Gd2Tl2Bi4I2O9 (space group No. 123) | ML-DFT (r2SCAN) | hole mass (in the ab plane): 0.55 m_e
Sr2Ca2Ta3BiC4O21 (space group No. 150) | ML-DFT (r2SCAN) | hole mass (in the ab plane): 6.2 m_e
CuCoTeO6 (space group No. 102) | ML-r²SCAN+U | hole mass (in the ab plane): 2.74 m_e
Y6SO12 (space group No. 148) | ML-DFT (r2SCAN) | hole mass (in the ab plane): 4.7 m_e